Surrogate-model predictions.

With ML-r2SCAN shifted to the HSE06 gap + spin-orbit coupling, we obtain for Bi2LaTl3S6 [C2/m] a refractive index in the long-wavelength limit of 3.3.
Calculations on CH3NH3RhGe2Br6 [R3] with ML-r2SCAN+rVV10 yield a D_calc of 3.8 g/cm^3.